A fitted model's guesses for materials that may not exist (not first-principles results).

Formula  Space group  Case  Functional  Remark  Result
Cs₂HgSnS₄  No. 8  -  ML-r2SCAN+rVV10  -  electron band mass 0.41 m₀
Si₀.₈₅Ti₀.₁₅O₀.₄₈N₁.₀₁ glass  -  -  ML-r2SCAN+rVV10  a learned potential made the glass  formation energy per atom (E_form) -1.68 eV/atom
brownmillerite-type Sr₂MnAlO₅  -  -  ML-HSE06  -  estimated bandgap energy 2.63 eV
KNdCdPo₂Te(130) surface  No. 63  -  ML-r2SCAN+rVV10  4f levels left out  ionisation energy 4.63 eV
S₅₁Ge₂₄Ga₁₅Se₁₀ glass  -  -  ML-r2SCAN+D3  a learned potential made the glass  estimated band gap excluding tail states 2.07 eV
La₂O₃-TeO₂ glass (molar ratio 56.2:43.8)  -  -  ML-r2SCAN with HSE06's shift  a learned potential made the glass; this method failed a lab check  estimated Tauc bandgap E_g 3.83 eV
S₅₅Se₂₇As₁₈ glass  -  -  ML-r2SCAN+rVV10  a learned potential made the glass  density 3.08 g cm⁻³
amorphous Sr90Ti6Al4 oxide  -  -  ML-r2SCAN with HSE06's shift  a learned potential made the glass; this method failed a lab check  estimated Tauc bandgap E_g 3.90 eV
TlV₃O₆(SeO₃)₂  No. 173  hydrogen interstitial  ML-r2SCAN+rVV10 with HSE06 band edges  further charges may be stable  charge-state transition level (0/-1) referenced to the VBM 3.36 eV
brenkite (Ca₂(CO₃)F₂)  -  (221) surface, from the bulk band edges  ML-HSE06  -  ionisation energy 7.42 eV
Y₂O₃-SiO₂-Al₂O₃ glass (molar ratio 40.3:56.1:3.6)  -  -  an ML model of a learned potential  -  density 4.09 g cm⁻³
AgCrSe₂(100) surface  No. 123  -  ML-r2SCAN+rVV10  -  surface energy per unit area 0.67 J/m2
SrB₂O₄  No. 60  nitrogen at the oxygen position  an ML model of the study of a defect (r2SCAN, against HSE06's band edges)  further charges may be stable  defect formation energy at mid-gap under the most favorable growth conditions 2.05 eV
KCuO₃  No. 74  -  ML-r2SCAN, quasi-harmonic to first order  -  r2SCAN-calculated average linear thermal expansivity at room temperature 23.3 ×10⁻⁶ K⁻¹
ScPd₄Ge₂(410) surface  No. 62  -  ML-r2SCAN  -  E_vac − E_F 4.43 eV
Ta₂O₅-B₂O₃ glass (molar ratio 74:26)  -  -  ML-r2SCAN with HSE06's shift  a learned potential made the glass; this method failed a lab check  estimated Tauc bandgap E_g 4.77 eV
Ti₃Pt in contact with AlSb(110)  -  -  ML-r2SCAN  -  interfacial energy 0.54 J/m2
Be₄B in contact with 3C-SiC(001)  -  -  ML-r2SCAN with HSE06 band edges  this method failed a lab check  n-type SBH 0.20 eV
Co6SnGe  P4/mmm  (112) surface  ML-r2SCAN  -  E_vac − E_F 4.68 eV
amorphous As35Ge26Se39  -  -  ML-r2SCAN  a learned potential made the glass  ε_s 13.0
Hf(0001)–Al-terminated AlB₂(10−14) interface  -  -  ML-r2SCAN+rVV10  this method failed a lab check  ideal work of separation (W_sep) 3.86 J/m2
GeTe16Pb7  P42/nbc  -  ML-r2SCAN+rVV10  -  estimated bandgap energy 0.00 eV
CuLuO₂  No. 194  zinc at the copper position  ML-r2SCAN with HSE06 band edges  further charges may be stable  charge-state transition level (+1/0) referenced to the VBM 2.36 eV
Pr₂O₂S(0001)/GaS(0001) junction  -  -  ML-r2SCAN+rVV10  this method failed a lab check  separation work 0.32 J/m2